Estimates, from a fitted model

# ML-estimated highest Γ-point phonon frequency [wavenumbers]; ML-estimated thermal conductivity λ [W/(m K)]; ML-estimated Hill shear modulus [GPa]; ML-estimated melting temperature [K]
Tb2Ta2Cl5F19 793 1.03 11 560
NaBiH8O7 2779 1.29 16 560
Al2Li3SbO6 841 2.67 39 1400
Y3Fe4.96Co0.04S12 389 2.75 29 1400
Sr7F12I2 374 1.92 26 1400
HgNa4As2 266 1.52 12 930
Cs1.6K0.4PdI6 205 0.56 4.9 620
ZnLi2Te2 333 1.87 16 1100